Properties predicted by machine learning for possibly hypothetical materials (not first-principles results):

[ML-r²SCAN] Co1 Ni4 Y3 (I4/mmm): smallest intraband plasma frequency = 2.2 eV
[ML-r²SCAN] Pt4CuZn5 (P4/mmm): smallest intraband plasma frequency = 6.4 eV
[ML-r²SCAN] SrScPt2Zr2 (P-3m1): smallest intraband plasma frequency = 1.7 eV
[ML-r²SCAN] Ca1 Cu3 Ga2 (P6/mmm): smallest intraband plasma frequency = 5.0 eV
[ML-r²SCAN] HfMnAl2 (Cmcm): smallest intraband plasma frequency = 2.6 eV
[ML-r²SCAN] Au7 Ba3 P4 (Imm2): smallest intraband plasma frequency = 1.4 eV
[ML-r²SCAN] Cu3 Fe2 Pt11 (C2/m): smallest intraband plasma frequency = 3.1 eV
[ML-r²SCAN] Hf2 W7 (C2/m): smallest intraband plasma frequency = 4.5 eV
[ML-r²SCAN] Mg1 Zr2 (I4/mmm): smallest intraband plasma frequency = 3.2 eV
[ML-r²SCAN] In10 Nb6 Ni2 Te1 Ti12 (P21/m): smallest intraband plasma frequency = 1.1 eV
[ML-r²SCAN] Ca2 Cu1 Sn3 Zr4 (P-4m2): smallest intraband plasma frequency = 1.0 eV
[ML-r²SCAN] Li6 Rh4 Si3 Y1 (I4mm): smallest intraband plasma frequency = 2.7 eV
[ML-r²SCAN] Ag2 As1 Se3 (Imm2): smallest intraband plasma frequency = 0.9 eV
[ML-r²SCAN+U] Ca3 Fe2 Gd1 O9 (P-3m1): smallest intraband plasma frequency = 1.5 eV
[ML-r²SCAN] Cu3 Pd4 Sb1 (Pmma): smallest intraband plasma frequency = 4.0 eV
[ML-r²SCAN] Ba2 In3 Mn2 (C2/m): smallest intraband plasma frequency = 1.6 eV